Rough figures, taken from calculations and perturbed at random.

In this work, the binding energy (positive if they attract) (Fermi level at the conduction band's bottom) for F_O-Va_O in rutile GeO2 (P42/mnm, No. 136) at the approximate HSE06 level is 0.9 eV.
Within approximate r²SCAN+rVV10 with HSE06 band edges, the electron barrier for RuAl(110) on a HfO2(001) (tetragonal zirconia type) substrate comes to 2.05 eV.
Going by approximate HSE06, the binding energy (positive if they attract) (between neutral defects) for Zn_Si-Fe_i in Si-I should be 2.2 eV.
The predicted work of separation for Ag(001) on a rhombohedral trifluoride-type AlF3(10−10) substrate (remark: this method failed a lab check: a work of adhesion's change between two substrates), using approximate r²SCAN+rVV10, is 0.63 J/m².
The entry for Br diffusing interstitially in GaAs (F-43m, No. 216, zinc-blende, -1 charge state) records the approximate r²SCAN migration barrier (in all three dimensions) as 1.16 eV.
We consider Ge_Zr-Sr_Zr in monoclinic ZrO2 (P21/c, No. 14), for which the approximate HSE06 transition level above valence band (-2/-4) is 4.6 eV.
The transition level above valence band (+2/+1) for Va_Al-H_i in rhombohedral perovskite AlLaO3 (remark: the host may rearrange around v_Al–H_i(+2); the host may rearrange around v_Al–H_i(+1)), according to approximate HSE06, is 0.95 eV.
The binding energy (positive if they attract) (Fermi level at mid-gap) obtained with approximate HSE06 for C on N's site next to Si on B's site in BN (F-43m) is about 1.21 eV.
